junction between GaAs and GaP grown on GaP(001) by ML-HSE06 with spin–orbit coupling (remark: this method failed a lab check) -> Ev(GaAs) - Ev(GaP) 0.72 eV
junction between InAs and Al0.6875Ga0.3125P0.1875Sb0.8125 grown on AlSb(001) by ML-HSE06 with spin–orbit coupling (remark: this method failed a lab check) -> Ev(InAs) - Ev(Al0.6875Ga0.3125P0.1875Sb0.8125) -0.23 eV
junction between Al0.5625Ga0.4375Sb and AlSb grown on AlAs(001) by ML-HSE06 with spin–orbit coupling (remark: this method failed a lab check) -> Ev(Al0.5625Ga0.4375Sb) - Ev(AlSb) 0.23 eV
junction between ZnS0.3125Se0.1875Te0.5 and AlAs grown on In0.625Al0.375As(001) by ML-HSE06 with spin–orbit coupling (remark: this method failed a lab check) -> Ev(ZnS0.3125Se0.1875Te0.5) - Ev(AlAs) -0.06 eV
junction between GaN and In0.25Al0.375Ga0.375N grown on Al0.1875Ga0.8125N(0001) by ML-HSE06 with spin–orbit coupling (remark: this method failed a lab check) -> Ev(GaN) - Ev(In0.25Al0.375Ga0.375N) -0.03 eV
junction between MgS0.125Se0.625Te0.25 and In0.875Al0.125As0.375P0.625 grown on GaAs0.5Sb0.5(001) by ML-HSE06 with spin–orbit coupling (remark: this method failed a lab check) -> Ev(MgS0.125Se0.625Te0.25) - Ev(In0.875Al0.125As0.375P0.625) -0.83 eV
junction between In0.5Al0.5As0.375P0.625 and ZnS0.25Se0.75 grown on Ge(110) by ML-HSE06 with spin–orbit coupling (remark: this method failed a lab check) -> Ev(In0.5Al0.5As0.375P0.625) - Ev(ZnS0.25Se0.75) 0.66 eV
junction between AlAs0.1875P0.8125 and In0.1875Al0.5Ga0.3125As grown on AlAs0.875Sb0.125(001) by ML-HSE06 with spin–orbit coupling (remark: this method failed a lab check) -> Ev(AlAs0.1875P0.8125) - Ev(In0.1875Al0.5Ga0.3125As) -0.47 eV
junction between Si0.875Ge0.125 and Si0.875Sn0.125 grown on Si(001) by ML-HSE06 with spin–orbit coupling (remark: this method failed a lab check) -> Ev(Si0.875Ge0.125) - Ev(Si0.875Sn0.125) -0.38 eV
junction between GaAs and Zn0.5Cd0.5Se grown on GaAs(001) by ML-HSE06 with spin–orbit coupling (remark: this method failed a lab check) -> Ev(GaAs) - Ev(Zn0.5Cd0.5Se) 0.74 eV
In0.75Ga0.25As/In0.375Al0.625Sb on GaAs0.3125P0.6875(001) by ML-HSE06 with spin–orbit coupling (remark: this method failed a lab check) -> Ev(In0.75Ga0.25As) - Ev(In0.375Al0.625Sb) -0.75 eV
junction between Ge and Hg0.3125Zn0.6875S0.6875Se0.3125 grown on Si0.5Ge0.5(001) by ML-HSE06 with spin–orbit coupling (remark: this method failed a lab check) -> Ev(Ge) - Ev(Hg0.3125Zn0.6875S0.6875Se0.3125) 1.43 eV
junction between Zn0.3125Cd0.6875Se and AlAs0.5625P0.4375 grown on GaSb(001) by ML-HSE06 with spin–orbit coupling (remark: this method failed a lab check) -> Ev(Zn0.3125Cd0.6875Se) - Ev(AlAs0.5625P0.4375) -0.53 eV
junction between In0.5625Ga0.4375As and In0.1875Al0.8125As0.75Sb0.25 grown on GaAs(110) by ML-HSE06 with spin–orbit coupling (remark: this method failed a lab check) -> Ev(In0.5625Ga0.4375As) - Ev(In0.1875Al0.8125As0.75Sb0.25) 0.12 eV
Ge/GaAs0.4375P0.5625 on GaAs(001) by ML-HSE06 with spin–orbit coupling (remark: this method failed a lab check) -> Ev(Ge) - Ev(GaAs0.4375P0.5625) 0.72 eV
Zn0.5Cd0.5Se/In0.8125Ga0.1875Sb on GaAs0.625Sb0.375(110) by ML-HSE06 with spin–orbit coupling (remark: this method failed a lab check) -> Ev(Zn0.5Cd0.5Se) - Ev(In0.8125Ga0.1875Sb) -2.05 eV
junction between Al0.8125Ga0.1875P and In0.5Al0.5P grown on AlAs0.4375P0.5625(110) by ML-HSE06 with spin–orbit coupling (remark: this method failed a lab check) -> Ev(Al0.8125Ga0.1875P) - Ev(In0.5Al0.5P) -0.25 eV
junction between In0.1875Al0.8125P and Al0.6875Ga0.3125P grown on ZnSe(110) by ML-HSE06 with spin–orbit coupling (remark: this method failed a lab check) -> Ev(In0.1875Al0.8125P) - Ev(Al0.6875Ga0.3125P) -0.12 eV
junction between In0.875Ga0.125As and Al0.0625Ga0.9375As0.75Sb0.25 grown on In0.625Al0.375As(001) by ML-HSE06 with spin–orbit coupling (remark: this method failed a lab check) -> Ev(In0.875Ga0.125As) - Ev(Al0.0625Ga0.9375As0.75Sb0.25) -0.22 eV
GaP/Al0.9375Ga0.0625As0.0625P0.9375 on Al0.9375Ga0.0625P(001) by ML-HSE06 with spin–orbit coupling (remark: this method failed a lab check) -> Ev(GaP) - Ev(Al0.9375Ga0.0625As0.0625P0.9375) 0.53 eV
junction between GaAs0.125Sb0.875 and In0.1875Al0.0625Ga0.75Sb grown on In0.375Ga0.625As(001) by ML-HSE06 with spin–orbit coupling (remark: this method failed a lab check) -> Ev(GaAs0.125Sb0.875) - Ev(In0.1875Al0.0625Ga0.75Sb) -0.15 eV
CdSe/Hg0.0625Zn0.9375Te on In0.25Ga0.75Sb(001) by ML-HSE06 with spin–orbit coupling (remark: this method failed a lab check) -> Ev(CdSe) - Ev(Hg0.0625Zn0.9375Te) -0.78 eV
junction between In0.5Ga0.5As0.0625Sb0.9375 and AlP0.3125Sb0.6875 grown on GaSb(001) by ML-HSE06 with spin–orbit coupling (remark: this method failed a lab check) -> Ev(In0.5Ga0.5As0.0625Sb0.9375) - Ev(AlP0.3125Sb0.6875) 0.64 eV
junction between In0.1875Al0.75Ga0.0625As and CdS grown on Ge(110) by ML-HSE06 with spin–orbit coupling (remark: this method failed a lab check) -> Ev(In0.1875Al0.75Ga0.0625As) - Ev(CdS) 1.14 eV